Estimated by a model fitted to DFT

formula	theory	remark	ideal work of separation [J/m^2]
F-43m InAs(110) on Pnma GdAlO3(100)	estimated r2SCAN+rVV10	-	0.52
C2/m Sr2Ru3O10(10-1) on I41/amd YSi2(001)	estimated r2SCAN+rVV10	-	4.21
PdCoO2(0001) [R-3m]/IrF3(10-14) [R-3c] interface	estimated r2SCAN+rVV10	this method failed a lab check: work of separation	3.07
Nb3B4(001) [Immm]/YB4(001) [P4/mbm] interface	estimated r2SCAN+rVV10	-	4.98
Co2MnGa(100) [Fm-3m]/BiCuS2(001) [Pnma] interface	estimated r2SCAN+rVV10	this method failed a lab check: work of separation	2.05
Au(110) [Fm-3m]/GaAs(100) [F-43m] interface	estimated r2SCAN+rVV10	this method failed a lab check: work of separation	1.74
Fm-3m InTe(110) on P212121 Ag2SiO3(011)	estimated r2SCAN+rVV10	this method failed a lab check: work of separation	1.42
Rh(110) [Fm-3m]/GaS(0001) [P63/mmc] interface	estimated r2SCAN+rVV10	this method failed a lab check: work of separation	1.26
P42/nmc HfO2(101) on Cmcm InI(001)	estimated r2SCAN+rVV10	-	0.53
Fm-3m Ir(111) on Cmcm YSi(010)	estimated r2SCAN+rVV10	-	3.65
LaRh2(111) [Fd-3m]/Ag(100) [Fm-3m] interface	estimated r2SCAN+rVV10	-	2.1
Pnma MoGe2(001) on P63mc GaN(10-10)	estimated r2SCAN+rVV10	this method failed a lab check: work of separation	2.1
CoSi2(111) [Fm-3m]/YAg(111) [Pm-3m] interface	estimated r2SCAN+rVV10	-	2.78
MgI2(0001) [P-3m1]/CdSe(110) [F-43m] interface	estimated r2SCAN+rVV10	-	0.16
Cu(001)/HfGeO4(112) interface	estimated r2SCAN+rVV10	this method failed a lab check: a work of adhesion's change between two substrates	1.73
Er(0001) [P63/mmc]/TiS2(0001) [P-3m1] interface	estimated r2SCAN+rVV10	this method failed a lab check: work of separation	3.55
Na(110) [Im-3m]/NbSi2(0001) [P6222] interface	estimated r2SCAN+rVV10	-	1.15
Pm-3m HoRh(100) on F-43m InSb(100)	estimated r2SCAN+rVV10	this method failed a lab check: work of separation	2.93
Co(111) [Fm-3m]/CaSnO3(0001) [R-3] interface	estimated r2SCAN+rVV10	this method failed a lab check: work of separation	0.6
Pr2O2Se(0001) [P-3m1]/GeTe(111) [Fm-3m] interface	estimated r2SCAN+rVV10	-	0.68
SrRuO3(100) [Pnma]/Ta3B2(110) [P4/mbm] interface	estimated r2SCAN+rVV10	-	3.47
Pm-3m NbIr3(100) on Cmc21 Bi2SiO5(100)	estimated r2SCAN+rVV10	this method failed a lab check: work of separation	3.41
Os(0001)/PtSi(011) interface	estimated r2SCAN+rVV10	this method has passed no lab check, and failed one on pairs that react	3.67
MoP(0001) [P-6m2]/MgH2(100) [P42/mnm] interface	estimated r2SCAN+rVV10	this method failed a lab check: work of separation	2.32